Surrogate-model predictions

1. Ca(110)/K3As(0001) interface: ML-predicted r2SCAN+rVV10 (remark: this method failed a lab check: work of separation) ideal work of separation (W_sep) 0.6 J m-2
2. RuAl(110)/MoP(10-10) interface: ML-predicted r2SCAN+rVV10 ideal work of separation (W_sep) 3.7 J m-2
3. P3121 Se(10-10) on Pm-3m K3AuO(110): ML-predicted r2SCAN+rVV10 ideal work of separation (W_sep) 0.5 J m-2
4. ScPtSb(100)/SiC2N4(100) interface: ML-predicted r2SCAN+rVV10 ideal work of separation (W_sep) 1.8 J m-2
5. Fm-3m SnF3(111) on C2/m BaBiO3(001): ML-predicted r2SCAN+rVV10 ideal work of separation (W_sep) 1.4 J m-2
6. FeB-structured TiB(101)–Rh(111) interface: ML-predicted r2SCAN+rVV10 (remark: this method has passed no lab check, and failed one on pairs that react) separation work 4.8 J m-2
7. cubic CdS(110)/CdSnAs2(110) interface: ML-predicted r2SCAN+rVV10 ideal work of separation (W_sep) 1.1 J m-2
8. Ru2Si(100)/PdGe(011) interface: ML-predicted r2SCAN+rVV10 ideal work of separation (W_sep) 3.5 J m-2
9. tugarinovite-structured MoO2(100)–Y(0001) interface: ML-predicted r2SCAN+rVV10 (remark: this method has passed no lab check, and failed one on pairs that react) separation work 3.3 J m-2
10. Ti-terminated orthorhombic perovskite-structured CaTiO3(010)–Be(0001) interface: ML-predicted r2SCAN+rVV10 (remark: this method failed a lab check: a work of adhesion's change between two substrates) separation work 1.6 J m-2
11. P-3m1 Ni2In3(10-10) on Fm-3m TaN(100): ML-predicted r2SCAN+rVV10 ideal work of separation (W_sep) 1.9 J m-2
12. K2SnCl6(100)/SrCaSn(100) interface: ML-predicted r2SCAN+rVV10 ideal work of separation (W_sep) 1.1 J m-2
13. MgS(100)/Ar(111) interface: ML-predicted r2SCAN+rVV10 ideal work of separation (W_sep) 0.1 J m-2
14. Sr2Nb2O7(010)/CaZrO3(100) interface: ML-predicted r2SCAN+rVV10 ideal work of separation (W_sep) 1.2 J m-2
15. MnGa(001)/TiH2(101) interface: ML-predicted r2SCAN+rVV10 ideal work of separation (W_sep) 2.9 J m-2
16. P63/mmc Ti(10-10) on I4/mcm CuAl2(211): ML-predicted r2SCAN+rVV10 ideal work of separation (W_sep) 3.7 J m-2
17. P4/mmm PdHg(111) on Fm-3m ThSe(100): ML-predicted r2SCAN+rVV10 ideal work of separation (W_sep) 2.2 J m-2
18. Pnma Ni2Si(001) on R3m Sb2TeSe2(0001): ML-predicted r2SCAN+rVV10 (remark: this method failed a lab check: work of separation) ideal work of separation (W_sep) 1.2 J m-2
19. P-3m1 Ag2F(10-10) on I-42d CuInS2(110): ML-predicted r2SCAN+rVV10 (remark: this method failed a lab check: work of separation) ideal work of separation (W_sep) 1.2 J m-2
20. Ba4As2O(110)/K2Se(111) interface: ML-predicted r2SCAN+rVV10 ideal work of separation (W_sep) 0.5 J m-2
21. Hf5Al3N(0001)/Bi2Se3(0001) interface: ML-predicted r2SCAN+rVV10 (remark: this method failed a lab check: work of separation) ideal work of separation (W_sep) 2.1 J m-2
22. rhenium diboride-structured ReB2(10−10)–Ni(111) interface: ML-predicted r2SCAN+rVV10 (remark: this method has passed no lab check, and failed one on pairs that react) separation work 4.8 J m-2
23. InN(10-10)/Na2PtO2(011) interface: ML-predicted r2SCAN+rVV10 ideal work of separation (W_sep) 0.9 J m-2
24. hexagonal NbN(10-10)/Pt(100) interface: ML-predicted r2SCAN+rVV10 ideal work of separation (W_sep) 3 J m-2
25. HoTl(110)/Li2Te(110) interface: ML-predicted r2SCAN+rVV10 (remark: this method failed a lab check: work of separation) ideal work of separation (W_sep) 0.8 J m-2
26. Ni(100)/NaInS2(10-14) interface: ML-predicted r2SCAN+rVV10 (remark: this method failed a lab check: work of separation) ideal work of separation (W_sep) 1.9 J m-2
27. ZrTe2(0001)/Rh(111) interface: ML-predicted r2SCAN+rVV10 ideal work of separation (W_sep) 1.5 J m-2
28. ZnSnSb2(110)/SrS(100) interface: ML-predicted r2SCAN+rVV10 ideal work of separation (W_sep) 0.4 J m-2
29. Ca(111)/LiZnN(100) interface: ML-predicted r2SCAN+rVV10 (remark: this method failed a lab check: work of separation) ideal work of separation (W_sep) 1.5 J m-2
30. AlP(100)/Sr2ZnN2(001) interface: ML-predicted r2SCAN+rVV10 ideal work of separation (W_sep) 1.9 J m-2
31. Nb5N6(0001)/GeSe(100) interface: ML-predicted r2SCAN+rVV10 (remark: this method failed a lab check: work of separation) ideal work of separation (W_sep) 1.8 J m-2
32. RuTe2(100)/LiBr(110) interface: ML-predicted r2SCAN+rVV10 ideal work of separation (W_sep) 0.3 J m-2